In(101) on Ti-ended Ti2AlC(0001) (211 MAX structure)
functional: ML-r²SCAN+rVV10
remark: this method failed a lab check
interface separation energy: 3.15 J/m2

Be(0001) on Nb2O5(100) (B-type pentoxide structure)
functional: ML-r²SCAN+rVV10
remark: this method failed a lab check
interface separation energy: 1.16 J/m2

Pd(111)/zircon-type YVO<sub>4</sub>(110)
functional: ML-r²SCAN+rVV10
remark: this method failed a lab check
interface separation energy: 0.89 J/m2

RuAl(110)/wolframite-type MgWO<sub>4</sub>(010)
functional: ML-r²SCAN+rVV10
remark: this method failed a lab check
interface separation energy: 0.85 J/m2

AgMg(110)/orthorhombic perovskite-type LaGaO<sub>3</sub>(100)
functional: ML-r²SCAN+rVV10
remark: this method failed a lab check
interface separation energy: 1.44 J/m2

NiAl(110) on Sr-ended SrVO3(001) (cubic perovskite structure)
functional: ML-r²SCAN+rVV10
remark: this method failed a lab check
interface separation energy: 1.11 J/m2

CuZn(110)/Ru-terminated caesium chloride-type RuSi(111)
functional: ML-r²SCAN+rVV10
remark: this method failed a lab check
interface separation energy: 2.84 J/m2

Al(001)/wolframite-type ZnWO<sub>4</sub>(010)
functional: ML-r²SCAN+rVV10
remark: this method failed a lab check
interface separation energy: 0.95 J/m2

Ir(111)/zinc blende-type BAs(110)
functional: ML-r²SCAN+rVV10
remark: this method failed a lab check
interface separation energy: 2.84 J/m2

Ir(111)/anti-anatase-type Mo<sub>2</sub>N(101)
functional: ML-r²SCAN+rVV10
remark: this method failed a lab check
interface separation energy: 4.06 J/m2

RuAl(110)/ilmenite-type ZnTiO<sub>3</sub>(10−14)
functional: ML-r²SCAN+rVV10
remark: this method failed a lab check
interface separation energy: 1.56 J/m2

Ag(111) on TeO2(100) (paratellurite structure)
functional: ML-r²SCAN+rVV10
remark: this method failed a lab check
interface separation energy: 0.41 J/m2

Al<sub>3</sub>Sc(111)/zircon-type YVO<sub>4</sub>(110)
functional: ML-r²SCAN+rVV10
remark: this method failed a lab check
interface separation energy: 1.08 J/m2

CoAl(110) on N-ended MoN(11−20) (δ-MoN structure)
functional: ML-r²SCAN+rVV10
remark: this method failed a lab check
interface separation energy: 2.35 J/m2

CoAl(110)/tungsten carbide-type MoC(10−10)
functional: ML-r²SCAN+rVV10
remark: this method failed a lab check
interface separation energy: 4.47 J/m2

Na(110)/rock salt-type KBr(110)
functional: ML-r²SCAN+rVV10
remark: this method failed a lab check
interface separation energy: 0.23 J/m2